Estimates for ideal, clean interfaces

crystal	theory	remark	result
CuInS2 (110)/Ca3GeO (121)	surrogate r2SCAN+rVV10	-	ideal work of separation (W_sep) 1.51 J m-2
Bi4Si3O12 (110)/Sr3BiN (110)	surrogate r2SCAN+rVV10	-	ideal work of separation (W_sep) 1.64 J m-2
In (001)/La4Ti3O12 (01-12)	surrogate r2SCAN+rVV10	this method failed a lab check: work of separation	ideal work of separation (W_sep) 0.74 J m-2
Ba3SnO (100)/cubic LaAlO3 (100)	surrogate r2SCAN+rVV10	this method failed a lab check: work of separation	ideal work of separation (W_sep) 2.16 J m-2
BaNbO3 (111)/BaAg2 (011)	surrogate r2SCAN+rVV10	-	ideal work of separation (W_sep) 1.33 J m-2
Y (0001) on a rutile-structured TiO2 (101) substrate	surrogate r2SCAN+rVV10	this method failed a lab check: a work of adhesion's change between two substrates	separation work 3.13 J m-2
VP (10-10)/KNO3 (11-20)	surrogate r2SCAN+rVV10	this method failed a lab check: work of separation	ideal work of separation (W_sep) 0.55 J m-2
Im-3m Ta(100) on P63/mmc MoS2(0001)	surrogate r2SCAN+rVV10	this method failed a lab check: work of separation	ideal work of separation (W_sep) 2.23 J m-2
Fm-3m Rh2P(110) on R3c BiAlO3(11-20)	surrogate r2SCAN+rVV10	this method failed a lab check: work of separation	ideal work of separation (W_sep) 1.54 J m-2
Ti2N (110)/Tl2O (0001)	surrogate r2SCAN+rVV10	this method failed a lab check: work of separation	ideal work of separation (W_sep) 1.61 J m-2
ScTe (10-10)/TiB (210)	surrogate r2SCAN+rVV10	-	ideal work of separation (W_sep) 1.38 J m-2
CdTe (100)/RuS2 (100)	surrogate r2SCAN+rVV10	-	ideal work of separation (W_sep) 0.53 J m-2
ZrS (001)/LiAlGe (110)	surrogate r2SCAN+rVV10	this method failed a lab check: work of separation	ideal work of separation (W_sep) 0.52 J m-2
Nb4O5 (100)/trigonal SiO2 (10-11)	surrogate r2SCAN+rVV10	this method failed a lab check: work of separation	ideal work of separation (W_sep) 2.84 J m-2
Ba2PCl (01-12)/rhombohedral Al2O3 (0001)	surrogate r2SCAN+rVV10	-	ideal work of separation (W_sep) 1.46 J m-2
Re (0001)/Pt (110)	surrogate r2SCAN+rVV10	-	ideal work of separation (W_sep) 4.62 J m-2
Cmcm BaPd(010) on Cmcm YSi(010)	surrogate r2SCAN+rVV10	-	ideal work of separation (W_sep) 1.16 J m-2
Nb (100)/KH (100)	surrogate r2SCAN+rVV10	this method failed a lab check: work of separation	ideal work of separation (W_sep) 0.83 J m-2
Ga (010) on a LaOBr (001) substrate	surrogate r2SCAN+rVV10	this method failed a lab check: a work of adhesion's change between two substrates	separation work 0.33 J m-2
TiW (110) [bcc (110)]/YMg (100)	surrogate r2SCAN+rVV10	-	ideal work of separation (W_sep) 2.71 J m-2
GaSb (100)/SiC (100) (F-43m)	surrogate r2SCAN+rVV10	-	ideal work of separation (W_sep) 3.26 J m-2
Os(0001) on La2O3(0001) (A-type sesquioxide structure)	surrogate r2SCAN+rVV10	this method failed a lab check: a work of adhesion's change between two substrates	separation work 1.19 J m-2
Fddd TiGe2(111) on P63/mmc Ta2AlC(0001)	surrogate r2SCAN+rVV10	-	ideal work of separation (W_sep) 3.91 J m-2
Ru (10-10)/AlTi4N3 (0001)	surrogate r2SCAN+rVV10	-	ideal work of separation (W_sep) 6.18 J m-2